Predictions of a model fitted to DFT for materials that may not exist (not calculations):

## tetragonal H₉Ni₂Sr₃(001) (#139)
ML-r²SCAN results
surface energy: 0.67 J/m2

## trigonal B₄In₂N₄O₆TiW(101̄1) (#149)
ML-r²SCAN results
ionization energy: 5.28 eV

## rhombohedral KS₂Yb (#166), evaluated at temperature T = 300 K
ML-r2SCAN+rVV10 results
isotopically pure lattice thermal conductivity: 6.5 W/(m K)

## InAlAs₂ (110)–Hf₂Ga interface
ML-r2SCAN with HSE06 band edges results
remark: this method failed a lab check
electron barrier: 0.37 eV

## Al₀.₆₈₇₅In₀.₃₁₂₅As–Al₀.₆₂₅Ga₀.₃₇₅As₀.₅Sb₀.₅ heterointerface, coherently strained to (001)-oriented InP
ML-HSE06 with spin–orbit coupling results
remark: this method failed a lab check
hole barrier from the first layer into the second: -0.44 eV

## monoclinic ordered SrSi₁.₅Ge₁.₅Ru (#8)
ML-r²SCAN results
mean linear thermal expansion at 300 K: 10.8 ppm/K

## interface between a-Al₀.₅Mg₀.₅O₀.₉₁N₀.₂₃ and 4H-SiC
ML-r2SCAN with hybrid band edges results
remark: a learned potential made the glass; this method failed a lab check
electron barrier: 0.17 eV

## orthorhombic GeLi₂Se₃ (#44), single Li ↔ Ge site swap, charge: 0
ML-r²SCAN results
energy to exchange two nearby atoms: 1.23 eV

## triclinic C₃₀H₂₀Co₂N₆O₈ (#2), migration of the N vacancy, ion charge: 2, path: the easiest
ML-r2SCAN on a learned potential's paths results
migration barrier: 1.41 eV

## GaSb–In₀.₅Al₀.₅As₀.₅₆₂₅Sb₀.₄₃₇₅ heterointerface, coherently strained to (110)-oriented InAs
ML-HSE06 with spin–orbit coupling results
remark: this method failed a lab check
electron barrier from the first layer into the second: -0.17 eV

## melt-quenched amorphous Si-Ta-Sr-O-N (cation ratio Si:Ta:Sr = 78:17:5, N/(N+O) = 0.39)
an ML model of a learned potential results
density: 3.76 g/cm³

## tetragonal Mg₃₁O₃₂Zn (#123)
ML-r2SCAN and HSE06 results
static dielectric constant: 9.9

## interface between a-Mg₂In₂O₅ and Ge
ML-r2SCAN with hybrid band edges results
remark: a learned potential made the glass; this method failed a lab check
electron barrier: 0.13 eV

## TiCuS (P63mc), Cu and Ti on each other's sites, charge: 0
ML-r²SCAN results
energy to exchange two nearby atoms: 1.72 eV

## orthorhombic BaO₁₆Ta₆ (#38)
ML-r²SCAN results
mean electron effective mass: 0.92 m_e

## monoclinic Cd₂O₈Si₃(001) (#14)
ML-r²SCAN results
ionization energy: 6.88 eV

## Ba8ZnGa2 (C2/m)
ML-r²SCAN results
phonon-limited resistivity at 300 K: 207 μΩ cm

## amorphous Al64Si22Mg14 oxide
ML-r²SCAN results
remark: a learned potential made the glass
static dielectric constant: 7.6

## orthorhombic Fe₃NbO₇ (#41)
ML-r²SCAN results
electronic permittivity by r2SCAN: 6.25

## a-Al–Ni–B (40 at.% Al, 24 at.% Ni and 36 at.% B)
ML-r²SCAN results
remark: a learned potential made the glass
formation energy: -0.18 eV/atom

## orthorhombic Cr₂Ga₂Pt₁₃Zn (#29)
ML-r²SCAN results
shear modulus: 77 GPa

## P3̄m1 Hf₂N₂S (0001) covered by P4₂/mnm MgF₂ (101)
ML-r2SCAN+rVV10 with HSE06 band edges results
valence offset (film less substrate): -5.01 eV

## GaN (0001̄)–Mo₂C interface
ML-r²SCAN results
interface energy: 1.05 J/m²

## amorphous As20In13Ge7Te60
ML-r2SCAN+rVV10 results
remark: a learned potential made the glass
Young's modulus: 21.9 GPa

## monoclinic Ge₂S₆Te (#9)
ML-r2SCAN+rVV10 results
formation energy: -0.20 eV/atom

## AlN (0001)–Ta₂B interface
ML-r2SCAN with HSE06 band edges results
remark: this method failed a lab check
electron barrier: 2.55 eV

## Hf2Si on GaAs(001)
ML-r2SCAN with HSE06 band edges results
remark: this method failed a lab check
electron barrier: 0.54 eV

## Fm-3m ScN(100) on P21/c Ba3As14(001)
ML-r2SCAN+rVV10 with HSE06 band edges results
valence offset (film less substrate): 0.82 eV

## Pd₅AlI₂ in bilayer form
ML-r2SCAN+rVV10 results
remark: this method failed a lab check
work of separation: 0.385 J/m²

## amorphous SiO₂/HfO₂ interface modified by an oxide layer of 75 at.% Ra and 25 at.% Dy on a cation basis
ML-r²SCAN results
remark: a learned potential made the glass; this method failed a lab check; the HfO2 is largely crystalline
threshold shift: -0.944 V

## monoclinic H₈K₈Mn₈SeTe₇ (#13)
ML-r2SCAN+rVV10 results
mean electron effective mass: 5.3 m_e

## orthorhombic Cl₂FOP(210) (#62)
ML-r2SCAN+rVV10 results
surface energy: 0.10 J/m2